Q: What does ML-r²SCAN give for the neutral As vacancy in As4C3Zr8 [C2/m] (As-rich)?
A: The defect formation enthalpy ΔHf is 3.46 eV.

Task: estimate the ML-r²SCAN result for the neutral N vacancy in N4Sc2TaTi [P2/m] (N-rich).
Answer: defect formation enthalpy ΔHf 3.53 eV

Q: What does ML-r²SCAN give for the neutral Ga vacancy in Ga4GeO8 [C2/m] (Ga-rich)?
A: The defect formation enthalpy ΔHf is 9.47 eV.

Task: estimate the ML-r²SCAN result for the neutral Si vacancy in Ca2Pt3Si4Zn [P-4m2] (Si-rich).
Answer: defect formation enthalpy ΔHf 1.12 eV

Q: What does ML-r²SCAN give for the neutral S vacancy in Ag2GeS2SrTe2 [C2] (S-rich)?
A: The defect formation enthalpy ΔHf is 1.72 eV.

Task: estimate the ML-PBEsol result for the neutral O vacancy in BiLi6O24PbV5Zn5 [P1] (O-rich).
Answer: defect formation enthalpy ΔHf 1.12 eV

Task: estimate the ML-r²SCAN result for a neutral Te vacancy in YIn2GeTe4 [P2/m] (Te-rich).
Answer: defect formation enthalpy ΔHf 1.74 eV

Q: What does ML-r²SCAN give for the neutral Zr vacancy in FeHfNiZr [F-43m] (Zr-rich)?
A: The defect formation enthalpy ΔHf is 2.34 eV.

Task: estimate the ML-r²SCAN result for the neutral C vacancy in CCdCo3 [Pm-3m] (C-rich).
Answer: defect formation enthalpy ΔHf 0.33 eV

Q: What does ML-r²SCAN give for the neutral Co vacancy in CoFePt4 [P4mm] (Co-rich)?
A: The defect formation enthalpy ΔHf is 1.42 eV.

Task: estimate the ML-r²SCAN result for the neutral Cu vacancy in CuO8V3 [Cm] (Cu-rich).
Answer: defect formation enthalpy ΔHf 0.90 eV

Task: estimate the ML-r²SCAN+U result for a neutral O vacancy in La3Zn2O7 [Cmcm] (O-rich).
Answer: defect formation enthalpy ΔHf 0.04 eV

Task: estimate the ML-r²SCAN result for the neutral Mg vacancy in B6MgO12Sr2 [R-3] (Mg-rich).
Answer: defect formation enthalpy ΔHf 11.09 eV

Q: What does ML-r²SCAN give for a neutral Na vacancy in Na5SnP3 [P21/c] (Na-rich)?
A: The defect formation enthalpy ΔHf is 1.79 eV.

Q: What does ML-r²SCAN give for the neutral Ce vacancy in CePtZn [Pmmn] (Ce-rich)?
A: The defect formation enthalpy ΔHf is 3.12 eV.

Q: What does ML-r²SCAN give for the neutral Ca vacancy in Ca7Cu12Mg4Sr [P6_3/mmc] (Ca-rich)?
A: The defect formation enthalpy ΔHf is 1.47 eV.

Task: estimate the ML-r²SCAN+rVV10 result for the neutral Ag vacancy in Ag4Se8Si3 [R-3m] (Ag-rich).
Answer: defect formation enthalpy ΔHf 0.13 eV

Q: What does ML-r²SCAN give for the neutral N vacancy in CdHf4N2 [Cmcm] (N-rich)?
A: The defect formation enthalpy ΔHf is 4.37 eV.

Task: estimate the ML-r²SCAN result for a neutral Ir vacancy in Li3Ir [Fm-3m] (Ir-rich).
Answer: defect formation enthalpy ΔHf 0.77 eV

Q: What does ML-r²SCAN+rVV10 give for the neutral Te vacancy in AgMg4SeTe5Tm [P2_1/c] (Te-rich)?
A: The defect formation enthalpy ΔHf is 2.85 eV.

Q: What does ML-r²SCAN+U give for the neutral O vacancy in CrFeMoO8Sn [P2/m] (O-rich)?
A: The defect formation enthalpy ΔHf is 3.70 eV.

Q: What does ML-r²SCAN give for the neutral P vacancy in P2Sb3 [Pnma] (P-rich)?
A: The defect formation enthalpy ΔHf is 0.81 eV.

Task: estimate the ML-r²SCAN result for the neutral Er vacancy in Er5S7 [C2/m] (Er-rich).
Answer: defect formation enthalpy ΔHf 2.83 eV

Task: estimate the ML-r²SCAN result for the neutral O vacancy in Al4NaO24Pa4Sr7 [P-43m] (O-rich).
Answer: defect formation enthalpy ΔHf 0.31 eV